Estimated by a model fitted to DFT

Task: estimate the estimated HSE06 result for interstitial N (N_{i}) diffusion in hafnium dioxide (Pca21) (polar orthorhombic, triply positive).
Answer: migration barrier 0.96 eV

Q: What does ML-estimated HSE06 give for Cr migration by the vacancy mechanism in SiC (F-43m) (3C, on C's site, paired with a vacancy of C, charge 0)?
A: The migration barrier is 5.78 eV.

Q: What does ML-r2SCAN give for F migration by the interstitial mechanism in SrTiO3 (I4/mcm) (tetragonal, charge -1)?
A: The migration barrier is 1.11 eV.

Task: estimate the ML-HSE06 result for interstitial Zr (Zr_{i}) diffusion in zinc(II) oxide (P63mc) (wurtzite, doubly positive).
Answer: migration barrier 1.32 eV

Q: What does ML-estimated r2SCAN give for diffusion of Mg-site Ti via Mg vacancies in magnesia (Fm-3m) (rock-salt, singly negative)?
A: The migration barrier is 2.7 eV.

Q: What does estimated HSE06 give for Sb migration by the vacancy mechanism in CdTe (F-43m) (zinc-blende, on Cd's site, paired with a vacancy of Cd, charge +1)?
A: The migration barrier is 1.69 eV.

Task: estimate the surrogate HSE06 result for Ni migration by the interstitial mechanism in La2O3 (P-3m1) (hexagonal, charge +1).
Answer: migration barrier 0.69 eV

Q: What does surrogate r2SCAN give for Bi migration by the vacancy mechanism in C (Fd-3m) (diamond-cubic, on C's site, paired with a vacancy of C, charge +1)?
A: The migration barrier is 10.53 eV.

Q: What does ML-HSE06 give for diffusion of Al-site Ta via Al vacancies in aluminium oxide (C2/m) (θ-phase, doubly negative)?
A: The migration barrier is 2.76 eV.

Q: What does ML-estimated r2SCAN give for interstitial Fe (Fe_{i}) diffusion in yttrium oxide fluoride (R-3m) (rhombohedral, net charge 0)?
A: The migration barrier is 1.69 eV.

Q: What does surrogate r2SCAN give for diffusion of Ta-site Au via Ta vacancies in tantalum monocarbide (Fm-3m) (rock-salt)?
A: The migration barrier is 4.27 eV.

Task: estimate the estimated r2SCAN result for interstitial Mo (Mo_{i}) diffusion in aluminium arsenide (F-43m) (zinc-blende, triply positive).
Answer: migration barrier 1.78 eV